rhombohedral NaTmS2(0001) grown on cubic BaTe(100)
functional: ML-r²SCAN+rVV10 with HSE06 band edges
remark: 4f levels left out
ΔEv (NaTmS2 relative to BaTe): -0.49 eV